Surrogate-model predictions

Within estimated r2SCAN+rVV10, TiSi<sub>2</sub>(010) (Cmcm) on a NaI(100) substrate (remark: this method failed a lab check: work of separation) is found to have a separation work of 0.51 J/m².